At the ML-r²SCAN+rVV10 with HSE06 band edges level, nickel monoaluminide (110)/beryllium aluminate (100) (olivine type) shows an electron barrier height of 4.79 eV.
According to ML-r²SCAN+rVV10 with HSE06 band edges, Bi(0001) on Ta2O5(111) (B-type pentoxide structure) has an electron barrier height of 1.08 eV.
At the ML-r²SCAN+rVV10 with HSE06 band edges level, scandium trialuminide (111)/Si-terminated lanthanum oxyorthosilicate (010) (X1 oxyorthosilicate type) shows an electron barrier height of 1.68 eV.
At the ML-r²SCAN+rVV10 with HSE06 band edges level, Pb(111) on BiOCl(001) (matlockite structure) shows an electron barrier height of -0.15 eV.